Output of a DFT surrogate for materials that may not exist (not calculations).

Sc₃Mg [No. 59] by ML-r²SCAN -> mean linear CTE at 300 K 11.5 ppm/°C
NbCo₂Ni [No. 166] by ML-r2SCAN, quasi-harmonic to first order -> mean linear thermal expansion coefficient at 300 K from r2SCAN 9.4 ppm/°C